# Surrogate-model predictions for materials that may not exist (not first-principles results)

Formula & Symmetry & Theory & Remark & Predicted VBM–CBM gap [eV] \\
\hline
Cu4Si4In4OS3 & Pm, No. 6 & ML-GW (G0W0 from HSE06) & - & 0.48 \\
IrSn7Ge16O48 & P2, No. 3 & ML-DFT-HSE06 & - & 1.98 \\
CsInSb4 & Fdd2, No. 43 & ML-evGW0 & - & 1.16 \\
Ca3CrN4 & Pnma, No. 62 & ML-DFT-HSE06 & - & 2.59 \\
CdAl4As4S & R3m, No. 160 & ML-G0W0 with spin-orbit coupling & - & 2.53 \\
BaMnC2 & Cc, No. 9 & ML-DFT-HSE06 & - & 0.26 \\
Ta7NbS16 & P2/c, No. 13 & ML-DFT-HSE06 & - & 0.00 \\
potassium arsenite (KAsO2) & Pbcm, No. 57 & ML-DFT-HSE06 & - & 5.04 \\
K2Cu3Ge4O12 & Pnma & ML-DFT-HSE06 & - & 4.02 \\
La2CoN2 & I4/mmm, No. 139 & ML-DFT-HSE06 & - & 0.00 \\
Ti2Cu2P3 & R-3m & ML-DFT-HSE06 & - & 0.00 \\
K2BaGe4B14C14 & P3, No. 143 & ML-DFT-HSE06 & - & 0.96 \\
KTa3O8 & P2_1/c, No. 14 & ML-DD-r2SCANH with spin-orbit coupling & - & 6.02 \\
barium selenite (BaSeO3) & Pnma, No. 62 & ML-DFT-HSE06 & - & 5.49 \\
SiB4O8 & Pba2, No. 32 & ML-DFT-HSE06 & - & 9.24 \\
OsSi15C16 & Cm, No. 8 & ML-DFT-HSE06 & - & 1.69 \\
Mg6Se5I2Br6 & Pmmm & ML-DFT-HSE06 & - & 2.10 \\
CaTi4S8 & R-3m, No. 166 & ML-DFT-HSE06 & - & 0.00 \\
BaCa3Al16O28 & P2 & ML-DFT-HSE06 & - & 5.78 \\
Zn2PtCuO4 & P-6m2, No. 187 & ML-DFT-HSE06 & - & 0.28 \\
Cr4Ga2CN & P-3m1 & ML-DFT-HSE06 & - & 0.00 \\
CsYMgGe3Se7 & P1, No. 1 & ML-DFT-HSE06 & - & 2.15 \\
M-neodymium niobate & - & ML-DFT-HSE06 & 4f levels left out & 5.29 \\
NaCa(BF4)(SO4) & I-4m2, No. 119 & ML-DFT-HSE06 & - & 8.14 \\